# Estimates from a network trained on simulations for possibly hypothetical materials (not first-principles results)

According to ML-HSE06, monoclinic LiCr5S8 in C2/m has a refractive index n of 2.84.

At the ML-HSE06 level, cubic InFO in F-43m shows a refractive index n of 1.81.

At the ML-r2SCAN and HSE06 level, orthorhombic Na2Sm2WO7 in Pmma shows a refractive index n of 1.88.

At the ML-HSE06, of the electrons alone, at long wavelengths level, rhombohedral Rb3Li4Lu7SnO16 in R3m shows a refractive index n of 1.82.

At the ML-HSE06, of the electrons alone, at long wavelengths level, tetragonal KBrTe4 in I41/a shows a refractive index n of 3.20.

According to ML-HSE06, Ca3AsN in Imma has a refractive index n of 2.66.

At the ML-r2SCAN level, cubic GeC in F-43m shows a refractive index n of 2.77.

According to ML-HSE06, tetragonal Sr3Ge2O7 in I4/mmm has a refractive index n of 1.93.

According to ML-r2SCAN, of the electrons alone, at long wavelengths, monoclinic Ni2CdSnSe3S in Cm has a refractive index n of 3.82.

At the ML-HSE06 level, double perovskite Ba2ErRuO6 shows a refractive index n of 2.24.

According to ML-r2SCANh, of the electrons alone, at long wavelengths, rhombohedral NaSiB3 in R-3m has a refractive index n of 2.64.

According to ML-HSE06, tetragonal ordered Mg0.5Zn0.5CsSe2 in I-4 has a refractive index n of 2.09.

According to ML-r2SCAN, trigonal ordered NaMg0.75Cd0.25P in P31c has a refractive index n of 2.60.

According to ML-r2SCAN+U and HSE06, triclinic Sc5Mo2O12 in P1 has a refractive index n of 2.21.

According to ML-r2SCAN, BaSi2-type SrGe2 has a refractive index n of 3.64.

According to ML-HSE06, trigonal MgP2O6 in P-31m has a refractive index n of 1.71.

At the ML-HSE06 level, normal spinel MnGa2O4 shows a refractive index n of 1.93.

At the ML-r2SCAN+U and HSE06 level, monoclinic Ag2TcO(P2O7) in P21/c shows a refractive index n of 1.89.

According to ML-r2SCAN, SrB3Pb9C3N3Cl8 in Pnma has a refractive index n of 2.29.

At the ML-HSE06 level, Rb2PuS3 in C2/m shows a refractive index n of 2.18.

According to ML-HSE06, Na2O in Pn-3m has a refractive index n of 1.635.

According to ML-HSE06, monoclinic ordered K0.5Rb0.5TaO3 in Cc has a refractive index n of 2.06.

According to ML-HSE06, orthorhombic Au2S3 in Imm2 has a refractive index n of 2.86.

According to ML-r2SCAN, In(SeO3)N in Pnma has a refractive index n of 1.88.